Surrogate-model predictions

P63/mmc Co(0001) on P4/mcc TaTe4(100) was studied in ML-r²SCAN+rVV10, where its work of separation (WoS) equals 1.3 J m⁻².